Neural-network predictions for known or invented materials.

Within ML-HSE06, monoclinic SnTlNaSe4 (space group #4) is found to have a predicted minimum direct energy gap of 1.83 eV. monoclinic AuCsSe3 (space group #15) was studied in ML-HSE06, where its predicted minimum direct energy gap equals 2.08 eV.